Surrogate-model predictions for materials that may not exist

compound, space group, case, theory, remark, result
Rh4Si5Se3, P1, -, ML-HSE06 hybrid DFT, -, predicted E_gap 0.45 eV
La, P63/mmc, dilute Mn solute, ML-r2SCAN meta-GGA, -, enthalpy of solution from the pure element 0.63 eV
Pb4HfTi3O12, I4mm, at 300 K, ML-r2SCAN meta-GGA, -, lattice thermal conductivity without isotope scattering 2.24 W/(m K)
Zn8Ga2Si, C2/m, (4 0 -1) face, an ML model of the study of adsorption in HSE06 (starting from r2SCAN's structures), -, S adsorption energy (HSE06) -0.81 eV
Zn5In2Te8, I-4m2, "indium diffusion via vacancies, ion charge: 2, path: the easiest", ML-HSE06 on a learned potential's paths, -, activation energy for migration 1.27 eV
TiAl(101) deposited on TiN(110), -, -, ML-r2SCAN+rVV10, this method failed a lab check, ideal work of separation 3.46 J/m²
Cs3SrTa4InO14, P21/c, -, ML-HSE06 hybrid DFT, -, predicted E_gap 4.27 eV
"CaxPb1−xHfO3 (x = 0.5)/La0.5Bi0.5Al0.25Sc0.75O3 heterojunction, pseudomorphic on SrTiO3(001)", -, -, an ML model of a dielectric-dependent hybrid with spin–orbit coupling, this method failed a lab check, Ev(Ca0.5Pb0.5HfO3) - Ev(La0.5Bi0.5Al0.25Sc0.75O3) 0.32 eV
Li3Cd2In3, R3m, (11-20) face, ML-r2SCAN meta-GGA, -, Cl adsorption energy (r2SCAN) -1.96 eV
Sn0.69Ga0.16Si0.15O1.92 glass, -, -, ML-r2SCAN+rVV10, a learned potential made the glass, formation energy per atom -1.93 eV per atom
FeNi2Pt2, Cmmm, -, ML-r2SCAN meta-GGA, -, predicted E_gap 0.00 eV
CaTiO3, R3c, "Co on Ca's site, in the growth that favours it most", ML-r2SCAN with HSE06 band edges, further charges may be stable, energy of defect formation with the Fermi level at the gap centre 0.84 eV
WSi2N4 monolayer supported on Ru(10-11), -, -, ML-r2SCAN+rVV10, -, work of separation without relaxation 0.61 J/m²
Lu2Rh3B6, Cmmm, (2 2 1) face, ML-r2SCAN meta-GGA, -, γ_surf 2.05 J/m²
Li4Bi3, P4/mmm, -, ML-HSE06 hybrid DFT, -, predicted E_gap 0.00 eV
Rb2UO2Se2, Amm2, -, ML-r2SCAN+rVV10, -, mh 1.90 m₀
LaBO3, P21/m, N on O's site, ML-DD-RSH-CAM, further charges may be stable, (+/0) thermodynamic transition level above the valence band edge 2.43 eV
LaNb2CoSnPb, P-1, -, ML-r2SCAN meta-GGA, -, bulk modulus 99 GPa
YAl2Ag2B3O10, C2/m, -, ML-r2SCAN meta-GGA, -, mh 7.4 m₀
SrAlO(BO3), Ccc2, -, ML-r2SCANh, -, predicted E_gap 6.13 eV
bilayer LiV2Se4, -, -, ML-r2SCAN+rVV10, this method failed a lab check, W_sep 0.369 J/m²
Sr2Bi2W3GeO16, P-4, point defect Pd_{O}, "an ML model of the study of a defect (r2SCAN+rVV10, against HSE06's band edges, with one trapped carrier's self-interaction removed)", further charges may be stable, defect formation enthalpy at mid-gap EF under the growth conditions most favourable to the defect 2.25 eV
SrAl2O(BO3)2, R32, -, ML-r2SCAN meta-GGA, -, high-frequency relative permittivity 2.32
ordered Ga0.5Al1.5Te3, P-1, "(0 1 1) face, from the bulk band edges", ML-HSE06 hybrid DFT, -, E_vac − E_VBM 5.68 eV
"β-(AlxIn1−x)2O3 (x = 0.75)/β-Al2O3 heterojunction, pseudomorphic on β-Al1.5In0.5O3(−201)", -, -, an ML model of a dielectric-dependent hybrid with spin–orbit coupling, this method failed a lab check, Ec(β-Al2O3) - Ec(β-Al1.5In0.5O3) 0.70 eV
C6H3FeN2Ba5, C2/c, -, ML-r2SCAN+rVV10, -, formation energy per atom -0.43 eV per atom
"strontium silicon aluminum oxynitride glass (Si/(Sr+Si+Al) = 0.42, Al/(Sr+Si+Al) = 0.13, N/(N+O) = 0.4)", -, -, ML-r2SCAN meta-GGA, a learned potential made the glass, predicted bandgap energy with band tails included 2.71 eV
BaMn3O6, P21/c, -, ML-HSE06 hybrid DFT, -, predicted E_gap 2.71 eV
C22H16CoN14O2, P-1, -, ML-r2SCAN+rVV10, -, electron effective mass 16.1 m₀
Li5BiO, Cmme, (0 0 1) face, ML-r2SCAN meta-GGA, -, E_vac − E_VBM 3.06 eV
SrRaCo2F8, Cmmm, -, ML-r2SCAN+U, -, electron effective mass 25.0 m₀
Zn8Pb5O16, P1, -, ML-r2SCAN meta-GGA, -, shear modulus G 36.6 GPa